Approximate values: calculated results with some random noise added.

The segregation energy per defect obtained with approximate DFT (r2SCAN) for the 3× supercell of a Σ27(115) Cu GB with O_Cu at the large-volume site is -0.05 eV.
Within approximate r2SCAN with HSE06 band edges, the electron barrier for the interface between ScCo and BP (001) (remark: this method failed its lab check) comes to 0.3 eV.
Next is Si hopping between interstitial positions in orthorhombic YF3 (net charge +4) (remark: 1 of the search's elastic bands or relaxations gave no result, which could hide a lower path), where approximate DFT (r2SCAN) puts the migration barrier (along [0 1 0]) at about 2.05 eV.
With approximate hybrid DFT (HSE06), the energy relative to the main interface site (in place of Ge, in the first atomic layer of Ge) for an interfacial Te_Ge or Te_Si defect in the Ge/Si(110) heterostructure (1.59·10¹⁴ at./cm²) is about 0.08 eV.
In the case of the Si0.5Ge0.5/Si(111) heterostructure with an interfacial Ge or Si atom replaced by Bi (1.95·10¹⁴ at./cm²) (remark: the alloy is an ordered stand-in), the energy relative to the main interface site (in place of Si, in the first atomic layer of Si) from approximate hybrid DFT (HSE06) is about 0.01 eV.
The entry for the CoAl (110)/ZrO2-ended BaZrO3 (001) interface records the approximate r2SCAN+rVV10 with HSE06 band edges electron barrier as 1.6 eV.
The table lists the approximate r2SCAN+rVV10 with HSE06 band edges conduction offset (film less substrate) for a Rh2S3 (100) (Pbcn)/GaSb (100) (F-43m) stack as -0.2 eV.
Using approximate DFT (r2SCAN), we find that the segregation energy (from the interior of GaAs) for substitutional Zn on the Al or Ga site at the Al0.25Ga0.75As/GaAs(001) heterointerface (1.56·10¹⁴ at./cm²) is 0.00 eV.
Going by approximate DFT (r2SCAN), the upper bound on the migration barrier (in all three dimensions) for Hf migration by the vacancy mechanism in Al2O3 (R-3c, corundum, on Al's site, paired with a vacancy of Al, charge -2) should be 3.23 eV.
Next is Nb on Ti's site next to a vacancy of O in anatase TiO2 (I41/amd) (remark: at or just beyond a band edge in HSE06), where approximate hybrid DFT (HSE06) puts the transition level below conduction band (+3/+2) at about -0.58 eV.
The approximate r2SCAN+rVV10 with HSE06 band edges functional places the conduction offset (film less substrate) for a GaN (10-10) (P63mc)/MgTe2 (100) (Pa-3) stack at about -0.22 eV.
Method: approximate HSE06 + SOC; property: shift of the electron barrier; structure: the Si/amorphous Ti0.50Si0.50 interface (sample 7) with Sn in place of Si at site 1 of layer 1 (neighboring atoms: 3 Ti and 3 Si); value: 0.0 eV.
